Crystal & Space group & System & Theory & Remark & Result \\
\hline
Li2Ca6AgGe5 & Fm-3m & - & ML-PBEsol & - & electron-phonon resistivity at 300 K 95 μΩ·cm \\
CuSrAs & P6_3/mmc, hexagonal & C(As) & ML-HSE06 & further charges may be stable & ε(+/0) − E_v 0.01 eV \\
PrNi2As2 & I4/mmm & - & ML-r2SCAN & - & plasma frequency 4.40 eV \\
LiSi3BO8 & P1 & - & ML-r2SCAN & - & electron effective mass m* 0.55 m_e \\
GaP/AlAs0.875P0.125 on GaP(001) & - & - & ML-HSE06 + SOC & this method failed a lab check & E_c(AlAs0.875P0.125) - E_c(GaP) -0.54 eV \\
monolayer ZrSe3 on Bi(0001) & - & - & ML-r²SCAN+rVV10 with HSE06 band edges & this method failed a lab check & Schottky barrier Φ_n 0.41 eV \\
a-Te-Al-As-S (28 at.% Al, 24 at.% As and 11 at.% S, balance Te) & - & - & ML-r²SCAN+rVV10 & a learned potential made the glass & mass per unit volume 4.49 g/cc \\
InP(110)/Ba2NF(01-12), fit 3 & - & - & ML-r²SCAN+rVV10 & this method failed a lab check & ideal work of separation 0.81 J/m2 \\